1. interface between Ti3Cu4 and AlGaN2(000-1): ML-r²SCAN interface energy -0.40 J/m²
2. interface between Hf2Si and GaAs(100): ML-r²SCAN interface energy 0.53 J/m²
3. NbPt2 on BeTe(110): ML-r²SCAN interface energy 1.18 J/m²
4. interface between Er5Ga3 and N-terminated diamond(100): ML-r²SCAN interface energy 1.09 J/m²
5. interface between ZrSi2 and GaN(10-10): ML-r²SCAN interface energy 0.76 J/m²
6. interface between AuCu and Si(100): ML-r²SCAN interface energy 0.63 J/m²
7. NiB on β-Ga2O3(010): ML-r²SCAN interface energy 1.35 J/m²
8. interface between CrSi and SiGe(100): ML-r²SCAN interface energy 1.73 J/m²